Machine-learning estimates, not calculations

With ML-estimated r2SCAN+rVV10, we obtain for cubic Ti2C(110) on cubic Fe3O4(110) a work per unit area to separate the interface into two free surfaces of 6.55 J/m2.

Calculations on F-43m SiC(110) on Fm-3m Na2S(110) with ML-estimated r2SCAN+rVV10 yield a work per unit area to separate the interface into two free surfaces of 1.03 J/m2.

Calculations on cubic TbHg(100) on cubic GaSb(110) with ML-estimated r2SCAN+rVV10 (remark: this method failed a lab check: work of separation) yield a work per unit area to separate the interface into two free surfaces of 2.16 J/m2.

With ML-estimated r2SCAN+rVV10, we obtain for L12 VIr3(100) on cubic SrTiO3(100) (remark: this method failed a lab check: work of separation) a work per unit area to separate the interface into two free surfaces of 3.83 J/m2.

With ML-estimated r2SCAN+rVV10, we obtain for tetragonal BaCu2O2(001) on hexagonal WSe2(0001) a work per unit area to separate the interface into two free surfaces of 0.57 J/m2.

Calculations on Pbcn AlTaO4(001) on P63/mmc BaAgP(10-12) with ML-estimated r2SCAN+rVV10 yield a work per unit area to separate the interface into two free surfaces of 1.16 J/m2.

With ML-estimated r2SCAN+rVV10, we obtain for Ir(001) on TaN-ended TaN(0001) (ε-TaN structure) (remark: this method has passed no lab check, and failed one on pairs that react) a reversible work per unit area to separate the interface into two free surfaces of 3.21 J/m2.

With ML-estimated r2SCAN+rVV10, we obtain for fcc Cu(100) on cubic TbHg(110) a work per unit area to separate the interface into two free surfaces of 2.67 J/m2.

With ML-estimated r2SCAN+rVV10, we obtain for tetragonal Nb4N5(100) on body-centered tetragonal In(110) a work per unit area to separate the interface into two free surfaces of 1.3 J/m2.

Calculations on cubic TiIr3(100) on defect chalcopyrite ZnIn2Te4(100) with ML-estimated r2SCAN+rVV10 (remark: this method failed a lab check: work of separation) yield a work per unit area to separate the interface into two free surfaces of 2.42 J/m2.

With ML-estimated r2SCAN+rVV10, we obtain for Im-3m Cr(111) on I4/mcm Ni2B(110) a work per unit area to separate the interface into two free surfaces of 5.52 J/m2.

Calculations on Fm-3m Cu(100) on P21/c Co2Al9(001) with ML-estimated r2SCAN+rVV10 yield a work per unit area to separate the interface into two free surfaces of 3.19 J/m2.

Calculations on L12 ThRh3(111) on tetragonal Nb5Si3(101) with ML-estimated r2SCAN+rVV10 yield a work per unit area to separate the interface into two free surfaces of 4.14 J/m2.

With ML-estimated r2SCAN+rVV10, we obtain for D03 Fe3Si(111) on cubic RhSi(111) a work per unit area to separate the interface into two free surfaces of 4.8 J/m2.

Calculations on Fm-3m Ir(111) on Pnma NiGe(001) with ML-estimated r2SCAN+rVV10 yield a work per unit area to separate the interface into two free surfaces of 3.43 J/m2.

With ML-estimated r2SCAN+rVV10, we obtain for cubic SrHg(110) on cubic RuSi(110) (remark: this method failed a lab check: work of separation) a work per unit area to separate the interface into two free surfaces of 2.21 J/m2.

Calculations on fluorite-type PtIn2(111) on rhombohedral Bi2Te2Se(0001) with ML-estimated r2SCAN+rVV10 (remark: this method failed a lab check: work of separation) yield a work per unit area to separate the interface into two free surfaces of 0.58 J/m2.

With ML-estimated r2SCAN+rVV10, we obtain for cubic TiC(100) on cubic LaS(100) a work per unit area to separate the interface into two free surfaces of 1.5 J/m2.

Calculations on body-centered tetragonal In(110) on cubic Rb2TeCl6(100) with ML-estimated r2SCAN+rVV10 (remark: this method failed a lab check: work of separation) yield a work per unit area to separate the interface into two free surfaces of 0.19 J/m2.

With ML-estimated r2SCAN+rVV10, we obtain for cubic Sr3SnO(110) on trigonal Ni2In3(01-11) a work per unit area to separate the interface into two free surfaces of 1.08 J/m2.

With ML-estimated r2SCAN+rVV10, we obtain for fcc Rh(100) on perovskite KMgH3(110) (remark: this method failed a lab check: work of separation) a work per unit area to separate the interface into two free surfaces of 2.31 J/m2.

Calculations on cubic LaPd3(111) on bcc Mo(110) with ML-estimated r2SCAN+rVV10 yield a work per unit area to separate the interface into two free surfaces of 3.38 J/m2.

With ML-estimated r2SCAN+rVV10, we obtain for orthorhombic Ni3B(011) on hexagonal Mo2GaC(0001) a work per unit area to separate the interface into two free surfaces of 5.1 J/m2.

With ML-estimated r2SCAN+rVV10, we obtain for RuAl(110) on VSi2(11−21) (C40 structure) (remark: this method has passed no lab check, and failed one on pairs that react) a reversible work per unit area to separate the interface into two free surfaces of 4 J/m2.

With ML-estimated r2SCAN+rVV10, we obtain for rhombohedral Bi(0001) on cubic ZrN(100) a work per unit area to separate the interface into two free surfaces of 0.91 J/m2.

With ML-estimated r2SCAN+rVV10, we obtain for trigonal Sb2Te(0001) on tetragonal Sn(101) a work per unit area to separate the interface into two free surfaces of 0.55 J/m2.

Calculations on hexagonal AlB2(0001) on trigonal ZrTe2(0001) with ML-estimated r2SCAN+rVV10 yield a work per unit area to separate the interface into two free surfaces of 0.43 J/m2.

Calculations on L12 HfIr3(110) on tetragonal Ga2Te5(101) with ML-estimated r2SCAN+rVV10 (remark: this method failed a lab check: work of separation) yield a work per unit area to separate the interface into two free surfaces of 2.91 J/m2.

Calculations on orthorhombic Mo2C(101) on bcc Cr(110) with ML-estimated r2SCAN+rVV10 yield a work per unit area to separate the interface into two free surfaces of 4.2 J/m2.

Calculations on CuZn(110) on top of B-ended aluminium diboride-type TaB2(0001) with ML-estimated r2SCAN+rVV10 (remark: this method has passed no lab check, and failed one on pairs that react) yield a reversible work per unit area to separate the interface into two free surfaces of 2.56 J/m2.

With ML-estimated r2SCAN+rVV10, we obtain for tetragonal Mo2B(001) on rock-salt LiF(100) (remark: this method failed a lab check: work of separation) a work per unit area to separate the interface into two free surfaces of 0.71 J/m2.

With ML-estimated r2SCAN+rVV10, we obtain for fcc Pb(111) on fcc Pd(110) a work per unit area to separate the interface into two free surfaces of 3.19 J/m2.